This document contains no calculations or measurements, only machine-learned estimates of what each named method would give. Some random noise has been added.

For a system consisting of substitutional P on the Ge site at the buried interface of amorphous La2O3-covered Ge(001) (remark: an idealized interface; a learned potential made the glass), the surrogate r2SCAN segregation energy per dopant atom is -2.0 eV.
We consider an extra N atom between lattice sites at an interface site in the TiNi2Ga/Si(001) stack (remark: an idealized interface), for which the surrogate r2SCAN segregation energy (energy change on moving the dopant from inside the semiconductor to its most stable interface site) is -2.1 eV.
For reference, the surrogate r2SCAN energy of segregation (dopant at the optimal interface site minus dopant in the semiconductor) for the GdSi (FeB type)/Ge(110) heterointerface hosting Nb at an interstitial site (remark: an idealized interface) is -4.2 eV.
Evaluating the interfacial segregation energy (energy at the preferred interface site, taking the semiconductor interior as zero) for one Ru atom in an interstitial position at the junction of Au (fcc) and Si(111) (remark: an idealized interface) with surrogate r2SCAN gives -1.3 eV.
The value we adopt for the surrogate r2SCAN minimum segregation energy (interface minus semiconductor interior, at the most favourable site) of Sb on a host lattice site located at the SiGe(001)/Mg boundary (remark: an idealized interface) is about -2.5 eV.
The surrogate r2SCAN segregation energy (energy change on moving the dopant from inside the semiconductor to its most stable interface site) for Pt2Ga3 on Si(111) with one Mn atom in an interstitial position at the interface (remark: an idealized interface) is -1.2 eV.
Our surrogate r2SCAN estimate of the bulk-to-interface segregation energy for Ni3Ge (Cu3Au type) on Ge(001) with a substitutional P atom at the interface (remark: an idealized interface) is about -1.4 eV.
Within the surrogate r2SCAN approximation, the segregation energy (minimum dopant energy over interface sites minus its energy within the semiconductor) for the Ge-on-Si substitution at the interface of ScRu on Si(111) (remark: an idealized interface) takes the value 0.27 eV.
